ML estimates for known or invented materials (not calculations)

Within ML-r²SCAN shifted to the HSE06 gap, CuSiB6 [Cmce] is found to have a zero-frequency electronic refractive index of 3.10.

Within ML-r²SCAN+rVV10 shifted to the HSE06 gap, monoclinic RhSnCl5 [P21, no. 4] is found to have a zero-frequency electronic refractive index of 2.15.